Rough figures, taken from calculations and perturbed at random

When the complex formed by a fluorine-for-oxygen substitution and a nitrogen-for-oxygen substitution in cubic Y2O3 is calculated with approximate HSE06 hybrid DFT, the E(−2/0) - E_VBM is 5.03 eV. When the complex formed by a hydrogen interstitial defect and a hydrogen interstitial defect in bromellite (BeO) is calculated with approximate HSE06 hybrid DFT, the complex binding energy (energy released on pairing) for H_{i}^• + H_{i}^• ⇌ (H_{i}-H_{i})^•• is -0.59 eV. When F on C's site next to Mg on Si's site in 4H-SiC [P63mc] is calculated with approximate HSE06 hybrid DFT (remark: at or just beyond a band edge in HSE06), the E(+1/+2) - E_VBM is 0.03 eV. We ran approximate HSE06 hybrid DFT on the complex formed by a silver-for-zinc substitution and a sodium-for-zinc substitution in zinc blende ZnS [F-43m] (remark: the host may rearrange around Ag_Zn–Na_Zn(+1)) and found that its complex binding energy (energy released on pairing) for Ag_{Zn}^• + Na_{Zn}′ + h⁺ ⇌ (Ag_{Zn}-Na_{Zn})^• is 1.11 eV. We ran approximate HSE06 hybrid DFT on the complex formed by a niobium-for-hafnium substitution and an oxygen self-interstitial in baddeleyite-type HfO2 (remark: Nb_Hf–O_i(+1) is lower with its parts further apart) and found that its E(+1/+2) - E_VBM is 1.02 eV. When Ca on Al's site next to Zr on Al's site in alpha-Al2O3 [R-3c] is calculated with approximate HSE06 hybrid DFT, the E(0/+1) - E_VBM is 0.87 eV. When the complex formed by a carbon-for-oxygen substitution and a scandium-for-hafnium substitution in HfZrO4 [Pc] (ordered alloy phase) is calculated with approximate HSE06 hybrid DFT (remark: the host may rearrange around C_O–Sc_Hf(+3); the host may rearrange around C_O(+4)), the complex binding energy (energy released on pairing) for C_{O}^•••• + Sc_{Hf}′ ⇌ (C_{O}-Sc_{Hf})^••• is 1.27 eV. When the complex formed by an oxygen-for-phosphorus substitution and an oxygen-for-phosphorus substitution in InP is calculated with approximate HSE06 hybrid DFT, the complex binding energy (energy released on pairing) for O_{P}^× + O_{P}^× ⇌ (O_{P}-O_{P})^× is 0.79 eV.